# Learned estimates of DFT results for materials that may not exist

- InBa$_2$PO (P2$_1$/m, no. 11), calculated at 300 K: ML-r²SCAN+rVV10 median heat-carrier speed 1.79 km s⁻¹
- MgP$_5$Al (P4/mmm, no. 123): ML-r²SCAN universal anisotropy factor A$_U$ 1.58
- ZnMgO$_2$ (R$\bar{3}$m, no. 166), $\mathrm{Ho_{Zn}}$, growth conditions most conducive to defect formation: ML-r²SCAN with HSE06 band edges (remark: further charges may be stable) defect formation energy of the +1 charge state for E$_F$ at the valence band edge -1.89 eV
- Fr2Ge3Se4 (R32): ML-HSE predicted E$_g$^SOC 1.94 eV
- CoSr$_2$BaO$_5$ (I4/mcm, no. 140), calculated at 300 K: ML-r²SCAN+U heat capacity at constant volume (C$_v$) 2.30 MJ/(m³ K)
- PtVTi (Amm2, no. 38): ML-r²SCAN spin polarization of the current -4 %
- Ag$_5$TeSe$_6$ (C2/m, no. 12): ML-r²SCAN cohesion energy calculated with SO coupling 2.67 eV atom⁻¹
- Li3Cd4NbS8 (P2): ML-r²SCAN E$_{coh}$ 3.46 eV atom⁻¹